These calculated values have been blurred a little, so none is exact

[approximate r2SCAN] cuprite Cu₂O (Pn3̄m, No. 224), Brᵢ migration, q=+1 (remark: The lowest form's or the saddle's largest moves, in the smaller cell and then in HSE06, add up to over 0.8 Å, so HSE06's value is less sure; At the lowest form the closed shell isn't the lowest electronic state; In r2SCAN, at the lowest form, the triplet lies only +0.01 eV from the closed shell before it relaxes, and no path was calculated in it): migration barrier (in all three dimensions) = 0.41 eV